Surrogate-model predictions for materials that may not exist (not calculations):

Formula  Symmetry  Case  Functional  Total energy change on exchanging the positions of two nearby atoms [eV]
tetragonal TiNb7Fe2Ge6  I4/mmm, No. 139  Ge–Fe antisite pair, charge: 0  ML-r2SCAN  1.5
orthorhombic TaMnIrPt  Pmmm, No. 47  Ta–Pt antisite pair, charge: 0  ML-r2SCAN  1.2